# Predictions of a model fitted to DFT (not calculations)

With ML-DFT-r2SCAN, we obtain for Sc8As4S3 in R-3m, No. 166 a phonon-limited resistivity at 300 K of 43.3 μΩ cm. With ML-DFT-r2SCAN, we obtain for VTiB4 in Immm, No. 71 a phonon-limited resistivity at 300 K of 8.7 μΩ cm. Calculations on MgBe4BN2 in P63/mmc with ML-DFT-r2SCAN yield a phonon-limited resistivity at 300 K of 23.3 μΩ cm. Calculations on AuSrSb in F-43m, No. 216 with ML-DFT-r2SCAN yield a phonon-limited resistivity at 300 K of 56 μΩ cm. With ML-DFT-PBEsol, we obtain for SrPdAg in R32 a phonon-limited resistivity at 300 K of 12.1 μΩ cm. With ML-DFT-r2SCAN, we obtain for OsRe4C in P-6m2, No. 187 a phonon-limited resistivity at 300 K of 14.7 μΩ cm. With ML-DFT-r2SCAN, we obtain for YAg2 in I4/mmm a phonon-limited resistivity at 300 K of 10.6 μΩ cm. With ML-DFT-r2SCAN, we obtain for SnNb2Tm2 in P4/mbm, No. 127 a phonon-limited resistivity at 300 K of 85 μΩ cm. Calculations on ScVAl2B8 in P6mm with ML-DFT-r2SCAN yield a phonon-limited resistivity at 300 K of 13.9 μΩ cm. With ML-DFT-r2SCAN, we obtain for V2N in P-31m, No. 162 a phonon-limited resistivity at 300 K of 35.6 μΩ cm. With ML-DFT-r2SCAN, we obtain for PdInHfSr3 in P-1, No. 2 a phonon-limited resistivity at 300 K of 97 μΩ cm. Calculations on BHfN2 in Cm, No. 8 with ML-DFT-r2SCAN yield a phonon-limited resistivity at 300 K of 27.7 μΩ cm. With ML-DFT-r2SCAN, we obtain for Ta13Ge21C2 in C2/m, No. 12 a phonon-limited resistivity at 300 K of 65 μΩ cm. With ML-DFT-r2SCAN, we obtain for Zn3Zr5N in I4/mmm, No. 139 a phonon-limited resistivity at 300 K of 144 μΩ cm. Calculations on Th8C3N2 in C2/m, No. 12 with ML-DFT-r2SCAN yield a phonon-limited resistivity at 300 K of 79 μΩ cm. Calculations on MnV2B2 in P4/mbm, No. 127 with ML-DFT-PBEsol yield a phonon-limited resistivity at 300 K of 23.0 μΩ cm. With ML-DFT-r2SCAN, we obtain for Pd3Ti2 in C2/m, No. 12 a phonon-limited resistivity at 300 K of 59 μΩ cm. Calculations on Pt3RhFe in Cmcm, No. 63 with ML-DFT-r2SCAN yield a phonon-limited resistivity at 300 K of 16.7 μΩ cm. With ML-DFT-r2SCAN, we obtain for Pt2Rh2Ni in I4/mmm, No. 139 a phonon-limited resistivity at 300 K of 8.0 μΩ cm. With ML-PBEsol + spin-orbit coupling, we obtain for W3Ta in P4/mmm, No. 123 a phonon-limited resistivity at 300 K of 4.59 μΩ cm. With ML-DFT-r2SCAN, we obtain for V2TaGe2C2 in P-3m1, No. 164 a phonon-limited resistivity at 300 K of 30.2 μΩ cm. Calculations on Ca2InSn in P42/mmc with ML-DFT-r2SCAN yield a phonon-limited resistivity at 300 K of 42.0 μΩ cm. Calculations on RuSc5 in C2/m, No. 12 with ML-DFT-r2SCAN yield a phonon-limited resistivity at 300 K of 84 μΩ cm. With ML-DFT-PBEsol, we obtain for Mg3Ge2 in R-3c a phonon-limited resistivity at 300 K of 61 μΩ cm.